Approximate values from a learned model for real and hypothetical materials (not calculations)

ML-DFT-r2SCAN gives BaNiRhGe2 (I-4m2) a R at λ = 650 nm of 50.6 %.
ML-DFT-r2SCAN gives Sn₂YZn (No. 129) a R at λ = 650 nm of 52.8 %.
ML-DFT-r2SCAN predicts that AuGa₃Y₄ (No. 25) has a R at λ = 650 nm of 53.2 %.
ML-DFT-r2SCAN gives BNiRh₂Y (No. 123) a R at λ = 650 nm of 57.5 %.
ML-DFT-r2SCAN gives Sr3Ga7P2 (R-3m) a R at λ = 650 nm of 58.7 %.
ML-DFT-r2SCAN predicts that ReZn₅Zr₆ (No. 65) has a R at λ = 650 nm of 55.2 %.
ML-DFT-r2SCAN gives Hf2AgGe2 (C2/m) a R at λ = 650 nm of 50.4 %.
ML-DFT-r2SCAN gives As₃Bi₉RhSe₁₃Zn₂ (No. 2) a R at λ = 650 nm of 47.1 %.
ML-DFT-r2SCAN gives Al₃Mg₂Y₂ (No. 63) a R at λ = 650 nm of 59.8 %.
ML-DFT-r2SCAN gives Fe₆Mg₃Sn₅ (No. 71) a R at λ = 650 nm of 55.1 %.
ML-DFT-r2SCAN predicts that As₃GeIr₆La (No. 187) has a R at λ = 650 nm of 48.3 %.
ML-r2SCAN+rVV10 gives BaSrRhAs (Amm2) a R at λ = 650 nm of 45.8 %.
ML-DFT-r2SCAN predicts that MgMoAlB5 (P-3m1) has a R at λ = 650 nm of 45.9 %.
ML-DFT-r2SCAN gives Mg₂Pd (No. 140) a R at λ = 650 nm of 79.7 %.
ML-DFT-r2SCAN predicts that Si4Ti3Mo4 (C2/m) has a R at λ = 650 nm of 55.4 %.
ML-DFT-r2SCAN gives AuMg₈Nb₂SbSi (No. 156) a R at λ = 650 nm of 52.4 %.
ML-DFT-r2SCAN gives Ca3Pt2Zn9 (Immm) a R at λ = 650 nm of 71.7 %.
ML-r2SCAN+rVV10 gives GeLa₄S₅ (No. 139) a R at λ = 650 nm of 23.9 %.
ML-DFT-r2SCAN predicts that Bi₈Cu₃IrYb₁₀ (No. 139) has a R at λ = 650 nm of 41.5 %.
ML-r2SCAN+rVV10 gives Ge₄Pd (No. 125) a R at λ = 650 nm of 70.9 %.
ML-DFT-r2SCAN predicts that Al₄IrTa₄W₈Zn₂ (No. 8) has a R at λ = 650 nm of 54.8 %.
ML-DFT-r2SCAN gives B₄Mo₂Nb (No. 71) a R at λ = 650 nm of 67.4 %.
ML-DFT-r2SCAN gives Ca₃Ti (No. 123) a R at λ = 650 nm of 67.1 %.
ML-DFT-r2SCAN predicts that TaPtBaCu (I-4m2) has a R at λ = 650 nm of 48.0 %.